Estimated by a model fitted to DFT

Task: estimate the ML-predicted HSE06 result for the Kᵢ-Niᵢ complex in silicon (Si).
Answer: complex binding energy (Fermi level in the middle of the gap, positive if bound) 0.04 eV

Q: What does estimated r2SCAN give for diffusion of Ti-site Nb via Ti vacancies in rock-salt titanium carbide [Fm3̄m]?
A: The migration barrier is 5.54 eV.

Q: What does ML-HSE06 give for interstitial Mg (Mgᵢ) diffusion in 4H-silicon carbide [P6₃mc] (q = +2)?
A: The migration barrier is 2.46 eV.

Q: What does surrogate r2SCAN give for Mo migration by the interstitial mechanism in TiO2 [I41/amd] (anatase, charge +6)?
A: The migration barrier is 2.22 eV.

Q: What does ML-estimated HSE06 give for the Ge_{Si}-Nb_{Si} complex in hafnium silicate (HfSiO₄) [I4₁/amd]?
A: The complex binding energy (Ge_{Si}[2-] + Nb_{Si}[0] → (Ge_{Si}-Nb_{Si})[2-], positive if bound) is 0.63 eV.

Task: estimate the surrogate HSE06 result for the Ga_{Al}-In_{Al} complex in sapphire (aluminum oxide).
Answer: complex binding energy (neutral pair from neutral constituents, positive if bound) 0 eV

Q: What does estimated HSE06 give for the B_{Si}-Fe_{Si} complex in alpha-quartz silica [P3₂21]?
A: The complex binding energy (B_{Si}[-] + Fe_{Si}[0] → (B_{Si}-Fe_{Si})[-], positive if bound) is 0.66 eV.

Task: estimate the ML-HSE06 result for Be on Hf's site next to interstitial Na in monoclinic HfO2 [P21/c].
Answer: complex binding energy (Be_{Hf}[+] + Naᵢ[+] → (Be_{Hf}-Naᵢ)[2+], positive if bound) 0.95 eV

Q: What does surrogate r2SCAN give for interstitial Ga (Gaᵢ) diffusion in diamond-cubic carbon [Fd3̄m] (q = -1)?
A: The migration barrier is 4.45 eV.

Task: estimate the ML-predicted HSE06 result for the Ge_{Cu}-Hf_{Cu} complex in copper(I) oxide (Cu₂O) [Pn3̄m].
Answer: complex binding energy (Ge_{Cu}[0] + Hf_{Cu}[+] → (Ge_{Cu}-Hf_{Cu})[+], positive if bound) 0.29 eV

Task: estimate the surrogate HSE06 result for Sb on La's site next to interstitial O in hexagonal La2O3 [P-3m1] (remark: shallow levels aren't counted).
Answer: (0/2-) charge transition level above the VBM 3.17 eV

Task: estimate the estimated HSE06 result for the Fᵢ-Nᵢ complex in gallium nitride (GaN).
Answer: complex binding energy (neutral pair from neutral constituents, positive if bound) 2.4 eV

Task: estimate the ML-estimated HSE06 result for Ba migration by the interstitial mechanism in HfZrO4 [Pc] (ordered ferroelectric, charge +2).
Answer: migration barrier 1.85 eV

Q: What does estimated HSE06 give for the Hf_{Ca}-Cᵢ complex in cubic calcium fluoride (remark: shallow levels aren't counted)?
A: The (4+/3+) charge transition level above the VBM is 3.17 eV.

Task: estimate the ML-r2SCAN result for interstitial Hf (Hfᵢ) diffusion in zinc-blende boron arsenide [F4̄3m] (q = +2).
Answer: migration barrier 2.68 eV

Task: estimate the ML-predicted HSE06 result for a defect pair of hafnium incorporated on the gallium sublattice and potassium incorporated on the zinc sublattice in indium gallium zinc oxide [No. 10] (ordered alloy phase).
Answer: complex binding energy (Hf_{Ga}[+] + K_{Zn}[+] → (Hf_{Ga}-K_{Zn})[2+], positive if bound) -0.01 eV

Q: What does ML-estimated HSE06 give for C migration by the interstitial mechanism in GeO2 [P3121] (α-quartz, charge +4)?
A: The migration barrier is 1.39 eV.

Q: What does surrogate HSE06 give for the La_{Zn}-Cᵢ complex in zinc telluride (ZnTe)?
A: The complex binding energy (neutral pair from neutral constituents, positive if bound) is 1.6 eV.

Task: estimate the ML-HSE06 result for a pair made of a P-for-Be substitution and vanadium in an interstitial position in wurtzite beryllium oxide [P6₃mc].
Answer: complex binding energy (neutral pair from neutral constituents, positive if bound) 4.14 eV

Task: estimate the surrogate HSE06 result for the Br_{S}-Sᵢ complex in 2H-tungsten disulfide [P6₃/mmc] (remark: shallow levels aren't counted).
Answer: (+/0) charge transition level above the VBM 0.75 eV

Q: What does ML-HSE06 give for the C_{P}-Cd_{Ga} complex in gallium phosphide (GaP)?
A: The complex binding energy (C_{P}[-] + Cd_{Ga}[-] → (C_{P}-Cd_{Ga})[2-], positive if bound) is -0.39 eV.

Q: What does estimated HSE06 give for the Ca_{Mo}-Zn_{Mo} complex in 2H-molybdenum disulphide [P6₃/mmc]?
A: The complex binding energy (Ca_{Mo}[-] + Zn_{Mo}[-] → (Ca_{Mo}-Zn_{Mo})[2-], positive if bound) is 0.84 eV.

Task: estimate the estimated HSE06 result for the O_{N}-Kᵢ complex in β-silicon nitride.
Answer: complex binding energy (O_{N}[-] + Kᵢ[+] → (O_{N}-Kᵢ)[0], positive if bound) 1.45 eV

Task: estimate the surrogate HSE06 result for Ca on Ga's site next to Sn on Ga's site in beta-Ga2O3 [C2/m] (remark: shallow levels aren't counted).
Answer: (+/0) charge transition level above the VBM 0.48 eV